Calculated results with some random noise added

[approximate DFT-HSE06] 4H-SiC [P63mc, #186], phosphorus-on-silicon substitution complexed with a fluorine-on-carbon substitution (P_Si–F_C): E_bind for F_C (q = 0) + P_Si (q = +1) → (F_C–P_Si) (q = +1) (energy cost of separating the pair) = 1.19 eV
[approximate DFT-HSE06] wurtzite GaN [P63mc, #186], gallium vacancy defect complexed with a tin-on-gallium substitution (Vac_Ga–Sn_Ga): E_bind for Sn_Ga (q = +1) + Vac_Ga (q = -1) → (Sn_Ga–Vac_Ga) (q = 0) (energy cost of separating the pair) = 0.95 eV